Estimated by a model fitted to DFT

estimated HSE06 hybrid DFT gives the C–Lu complex (C_O–Lu_Hf) in o-HfO2 (space group No. 29) a pairing energy for (C_O–Lu_Hf)[+5] formed from C_O[+6] + Lu_Hf[−1] (positive if bound) of 1.22 eV.